Estimates from a network trained on simulations for materials that may not exist

LaAlₓSc₁₋ₓO₃ (x = 0.75)/LaGaₓIn₁₋ₓO₃ (x = 0.5) heterojunction, strained to BaTi₀.₅Ge₀.₅O₃ (001) by an ML model of a dielectric-dependent hybrid with spin–orbit coupling (remark: this method failed a lab check) → electron barrier from the first layer into the second -0.69 eV
Y0.5Bi0.5ScO3/PbZr0.5Sn0.5O3 on SrTiO3(001) by an ML model of a dielectric-dependent hybrid with spin–orbit coupling (remark: this method failed a lab check) → electron barrier from the first layer into the second -1.33 eV
NaSbO₃/LaScO₃ heterojunction, strained to KTaO₃ (001) by an ML model of a dielectric-dependent hybrid with spin–orbit coupling (remark: this method failed a lab check) → electron barrier from the first layer into the second 3.92 eV
β-(AlₓGa₁₋ₓ)₂O₃ (x = 0.375)/β-(InₓGa₁₋ₓ)₂O₃ (x = 0.125) heterojunction, strained to β-Al₁.₂₅Ga₀.₇₅O₃ (001) by an ML model of a dielectric-dependent hybrid with spin–orbit coupling (remark: this method failed a lab check) → electron barrier from the first layer into the second -0.96 eV
β-Ga₂O₃/β-(AlₓGa₁₋ₓ)₂O₃ (x = 0.125) heterojunction, strained to β-Al₂O₃ (010) by an ML model of a dielectric-dependent hybrid with spin–orbit coupling (remark: this method failed a lab check) → electron barrier from the first layer into the second 0.27 eV
β-(InₓGa₁₋ₓ)₂O₃ (x = 0.25)/β-Al₁.₂₅In₀.₅Ga₀.₂₅O₃ heterojunction, strained to β-Al₁.₅In₀.₅O₃ (2̄01) by an ML model of a dielectric-dependent hybrid with spin–orbit coupling (remark: this method failed a lab check) → electron barrier from the first layer into the second 0.78 eV
β-(InₓGa₁₋ₓ)₂O₃ (x = 0.125)/β-AlInₓGa₁₋ₓO₃ (x = 0.5) heterojunction, strained to β-Al₁.₅In₀.₂₅Ga₀.₂₅O₃ (010) by an ML model of a dielectric-dependent hybrid with spin–orbit coupling (remark: this method failed a lab check) → electron barrier from the first layer into the second 0.25 eV
SrTi0.75Ge0.25O3/LaScO3 on PbHfO3(001) by an ML model of a dielectric-dependent hybrid with spin–orbit coupling (remark: this method failed a lab check) → electron barrier from the first layer into the second 2.41 eV
Ba0.5Pb0.5SnO3/PbSnO3 on Ba0.5Pb0.5HfO3(001) by an ML model of a dielectric-dependent hybrid with spin–orbit coupling (remark: this method failed a lab check) → electron barrier from the first layer into the second 0.50 eV
KTaO₃/KTaₓNb₁₋ₓO₃ (x = 0.25) heterojunction, strained to Sr₀.₅Pb₀.₅ZrO₃ (001) by an ML model of a dielectric-dependent hybrid with spin–orbit coupling (remark: this method failed a lab check) → electron barrier from the first layer into the second -0.58 eV
Ba₀.₅Sr₀.₅Hf₀.₂₅Sn₀.₇₅O₃/CaₓPb₁₋ₓZrO₃ (x = 0.5) heterojunction, strained to SrZr₀.₇₅Sn₀.₂₅O₃ (001) by an ML model of a dielectric-dependent hybrid with spin–orbit coupling (remark: this method failed a lab check) → electron barrier from the first layer into the second 1.02 eV
BaHf0.25Ti0.75O3/Ba0.5Sr0.5HfO3 on BiLuO3(001) by an ML model of a dielectric-dependent hybrid with spin–orbit coupling (remark: this method failed a lab check) → electron barrier from the first layer into the second 2.15 eV
β-Al₁.₂₅In₀.₅Ga₀.₂₅O₃/β-Al₁.₂₅In₀.₂₅Ga₀.₅O₃ heterojunction, strained to β-Al₂O₃ (010) by an ML model of a dielectric-dependent hybrid with spin–orbit coupling (remark: this method failed a lab check) → electron barrier from the first layer into the second 0.43 eV
La₀.₅Bi₀.₅Al₀.₇₅In₀.₂₅O₃/KTaO₃ heterojunction, strained to NaSbO₃ (001) by an ML model of a dielectric-dependent hybrid with spin–orbit coupling (remark: this method failed a lab check) → electron barrier from the first layer into the second -1.08 eV
CaZrₓHf₁₋ₓO₃ (x = 0.75)/KTaₓNb₁₋ₓO₃ (x = 0.5) heterojunction, strained to SrTiO₃ (001) by an ML model of a dielectric-dependent hybrid with spin–orbit coupling (remark: this method failed a lab check) → electron barrier from the first layer into the second -2.76 eV
β-Al0.75Ga1.25O3/β-Al1.5Ga0.5O3 on β-Al0.75In0.25GaO3(010) by an ML model of a dielectric-dependent hybrid with spin–orbit coupling (remark: this method failed a lab check) → electron barrier from the first layer into the second 0.70 eV
β-(InₓGa₁₋ₓ)₂O₃ (x = 0.125)/β-(AlₓGa₁₋ₓ)₂O₃ (x = 0.625) heterojunction, strained to β-Al₀.₇₅In₀.₅Ga₀.₇₅O₃ (001) by an ML model of a dielectric-dependent hybrid with spin–orbit coupling (remark: this method failed a lab check) → electron barrier from the first layer into the second 1.15 eV
LaYO3/KTa0.75Nb0.25O3 on LaScO3(001) by an ML model of a dielectric-dependent hybrid with spin–orbit coupling (remark: this method failed a lab check) → electron barrier from the first layer into the second -3.37 eV
BaSnₓTi₁₋ₓO₃ (x = 0.25)/SrZrO₃ heterojunction, strained to SrSnO₃ (001) by an ML model of a dielectric-dependent hybrid with spin–orbit coupling (remark: this method failed a lab check) → electron barrier from the first layer into the second 1.94 eV
Ba0.5Sr0.5Hf0.25Ge0.75O3/Sr0.5Pb0.5HfO3 on GdScO3(001) by an ML model of a dielectric-dependent hybrid with spin–orbit coupling (remark: this method failed a lab check) → electron barrier from the first layer into the second 0.98 eV
β-AlₓIn₁₋ₓGaO₃ (x = 0.5)/β-(InₓGa₁₋ₓ)₂O₃ (x = 0.125) heterojunction, strained to β-AlGaO₃ (010) by an ML model of a dielectric-dependent hybrid with spin–orbit coupling (remark: this method failed a lab check) → electron barrier from the first layer into the second -0.09 eV
PbGeO3/BiAlO3 on SrTiO3(001) by an ML model of a dielectric-dependent hybrid with spin–orbit coupling (remark: this method failed a lab check) → electron barrier from the first layer into the second 1.66 eV
β-Al₀.₂₅In₀.₂₅Ga₁.₅O₃/β-(AlₓGa₁₋ₓ)₂O₃ (x = 0.25) heterojunction, strained to β-Al₀.₇₅Ga₁.₂₅O₃ (010) by an ML model of a dielectric-dependent hybrid with spin–orbit coupling (remark: this method failed a lab check) → electron barrier from the first layer into the second 0.56 eV
KₓAg₁₋ₓTaO₃ (x = 0.5)/KNbO₃ heterojunction, strained to KNbO₃ (001) by an ML model of a dielectric-dependent hybrid with spin–orbit coupling (remark: this method failed a lab check) → electron barrier from the first layer into the second -0.74 eV